Estimates for ideal, clean interfaces

When a P6₃/mmc Os (101̄0)/P6₃mc CdSe (101̄0) junction is calculated with ML-estimated r2SCAN+rVV10 (remark: this method failed a lab check: work of separation), the work of interfacial separation is 1.81 J/m^2.